# Predictions of a model fitted to DFT for materials that may not exist (not calculations)

ML-r2SCAN run on Mg1 Ni3 Zn1 in C2/m, monoclinic finished: daylight through a 10 nm film = 30.0 %
ML-r2SCAN run on Ba1 Cu1 Sn1 Y1 in F-43m, cubic finished: daylight through a 10 nm film = 26.5 %
ML-r2SCAN run on Cu1 Ir1 Pu3 in Cmcm, orthorhombic finished: daylight through a 10 nm film = 22.3 %
ML-r2SCAN run on La3 Sr1 Tc3 in R-3, rhombohedral finished: daylight through a 10 nm film = 19.8 %
ML-r2SCAN run on Ga4 Hf2 Nb3 in P2₁/c, monoclinic finished: daylight through a 10 nm film = 26.1 %
ML-r2SCAN run on O1 Ta2 in I4/mcm, tetragonal finished: daylight through a 10 nm film = 20.2 %
ML-r2SCAN run on Rh5CuZn4 in P42/nmc finished: daylight through a 10 nm film = 30.8 %
ML-r2SCAN run on Cr5 Ti1 in Cmmm, orthorhombic finished: daylight through a 10 nm film = 15.9 %
ML-r2SCAN run on Hf3V8Fe in P3m1 finished: daylight through a 10 nm film = 15.0 %
ML-r2SCAN run on Co2 Nd1 P2 in I4/mmm, tetragonal finished: daylight through a 10 nm film = 34.0 %
ML-r2SCAN run on ScFe9Co3Ge3 in P6/mmm finished: daylight through a 10 nm film = 22.2 %
ML-r2SCAN run on Au2 Ge5 Pd1 in I4/mmm, tetragonal finished: daylight through a 10 nm film = 15.6 %